Properties predicted by machine learning.

When P-3m1 Ho2O2Se(0001) on P-3m1 MgBr2(0001) is calculated with ML-r²SCAN+rVV10 with HSE06 band edges (remark: 4f levels left out), the valence band step from MgBr2 to Ho2O2Se is 3.50 eV.
When Fm-3m CaF2(111) on Pm-3m RbAu(110) is calculated with ML-r²SCAN+rVV10 with HSE06 band edges, the valence band step from RbAu to CaF2 is -6.14 eV.
When SrZnO2(001)/cubic ZrO2(110) is calculated with ML-r²SCAN+rVV10 with HSE06 band edges, the valence band step from ZrO2 to SrZnO2 is 0.24 eV.
When CuInSe2(110)/ZnWO4(110) is calculated with ML-r²SCAN+rVV10 with HSE06 band edges, the valence band step from ZnWO4 to CuInSe2 is 3.13 eV.
When Dy2O3(110)/Y2SiO5(10-1) is calculated with ML-r²SCAN+rVV10 with HSE06 band edges (remark: 4f levels left out), the valence band step from Y2SiO5 to Dy2O3 is 0.54 eV.
When InGaO3(0001)/RbPrSe2(10-11) is calculated with ML-r²SCAN+rVV10 with HSE06 band edges (remark: 4f levels left out), the valence band step from RbPrSe2 to InGaO3 is -2.49 eV.
We ran ML-r²SCAN+rVV10 with HSE06 band edges on P43212 ZnP2(001) on F-43m ZnS(110) and found that its valence band step from ZnS to ZnP2 is 0.90 eV.
When ZnP2(001)/Rb2PbCl6(100) is calculated with ML-r²SCAN+rVV10 with HSE06 band edges, the valence band step from Rb2PbCl6 to ZnP2 is 1.61 eV.
When c-BN(110)/cubic CdSe(110), fit 2 is calculated with ML-r²SCAN+rVV10 with HSE06 band edges, the valence band step from CdSe to BN is -1.37 eV.
When Ibam SiS2(010) on P4mm PbTiO3(100) is calculated with ML-r²SCAN+rVV10 with HSE06 band edges, the valence band step from PbTiO3 to SiS2 is -1.44 eV.
We ran ML-r²SCAN+rVV10 with HSE06 band edges on SrTe(100)/Cd2GeAs4(100) and found that its valence band step from Cd2GeAs4 to SrTe is -0.57 eV.
When P-3m1 BaMg2Bi2(0001) on I-42d CuInS2(110) is calculated with ML-r²SCAN+rVV10 with HSE06 band edges, the valence band step from CuInS2 to BaMg2Bi2 is 0.94 eV.
When Fm-3m K2SiF6(111) on F-43m TbNiSb(110) is calculated with ML-r²SCAN+rVV10 with HSE06 band edges (remark: 4f levels left out), the valence band step from TbNiSb to K2SiF6 is -7.25 eV.
We ran ML-r²SCAN+rVV10 with HSE06 band edges on tetragonal BaTiO3(110)/In4Se3(100) and found that its valence band step from In4Se3 to BaTiO3 is -2.75 eV.
When SrP(10-10)/BaZnOS(010) is calculated with ML-r²SCAN+rVV10 with HSE06 band edges, the valence band step from BaZnOS to SrP is 2.19 eV.
We ran ML-r²SCAN+rVV10 with HSE06 band edges on cubic CdS(110)/La2Zr2O7(110) and found that its valence band step from La2Zr2O7 to CdS is 1.16 eV.